Machine-learning estimates, not calculations

| crystal | theory | remark | W_sep [J/m2] |
|---|---|---|---|
| PbS(111)/BaZrO3(100) stack | ML-r2SCAN+rVV10 | - | 0.8 |
| CrB(111)/YAg(111) stack | ML-r2SCAN+rVV10 | - | 2.72 |
| Ru(0001)/HfRu(100) stack | ML-r2SCAN+rVV10 | - | 5.16 |
| Nb2GaC(0001)/BaAu2P4(001) stack | ML-r2SCAN+rVV10 | this method failed a lab check: work of separation | 3.81 |
| Ce(111) coating on NiSi(011) | ML-r2SCAN+rVV10 | this method has passed no lab check, and failed one on pairs that react | 3.34 |
| Y4C5(010)/WS2(0001) stack | ML-r2SCAN+rVV10 | this method failed a lab check: work of separation | 1.03 |
| Ga2Se3(010)/Mg2Si(110) stack | ML-r2SCAN+rVV10 | - | 0.98 |
| Pd(111) coating on LaInO3(010) | ML-r2SCAN+rVV10 | this method failed a lab check: a work of adhesion's change between two substrates | 1.96 |
| MoP2(010)/LaOF(100) stack | ML-r2SCAN+rVV10 | this method failed a lab check: work of separation | 0.53 |
| SiTe2(01-11)/Sb2Te(0001) stack | ML-r2SCAN+rVV10 | - | 0.25 |
| Ca4As2O(001)/AlSb(100) stack | ML-r2SCAN+rVV10 | - | 1.02 |
| FeB(210)/VB2(10-11) stack | ML-r2SCAN+rVV10 | - | 3.52 |
| V5Si3(101)/Os(0001) stack | ML-r2SCAN+rVV10 | - | 5.61 |
| SrO(100)/Ba2NF(10-14) stack | ML-r2SCAN+rVV10 | - | 0.51 |
| ZnCr2O4(100)/KDyS2(10-14) stack | ML-r2SCAN+rVV10 | - | 1.31 |
| Zr(0001) coating on Ti-terminated Ti2SC(0001) | ML-r2SCAN+rVV10 | this method has passed no lab check, and failed one on pairs that react | 3.77 |
| SrHfO3(010)/ZnIn2Se4(100) stack | ML-r2SCAN+rVV10 | - | 0.39 |
| Co(0001) coating on Ta2O5(111) | ML-r2SCAN+rVV10 | this method failed a lab check: a work of adhesion's change between two substrates | 1.23 |
| Ir(001) coating on SnO2-terminated BaSnO3(001) | ML-r2SCAN+rVV10 | this method failed a lab check: a work of adhesion's change between two substrates | 2.37 |
| SrHg(110)/Sr3Ti2O7(001) stack | ML-r2SCAN+rVV10 | this method failed a lab check: work of separation | 0.87 |
| Cu3Au(111) coating on MgO(110) | ML-r2SCAN+rVV10 | this method failed a lab check: a work of adhesion's change between two substrates | 1.55 |
| Pm-3m SmRh(111) on F-43m AlSb(111)B | ML-r2SCAN+rVV10 | this method failed a lab check: work of separation | 2.52 |
| ThGe(100)/InI(001) stack | ML-r2SCAN+rVV10 | this method failed a lab check: work of separation | 0.69 |
| BaSnO3(110)/ZnGa2Te4(100) stack | ML-r2SCAN+rVV10 | - | 0.34 |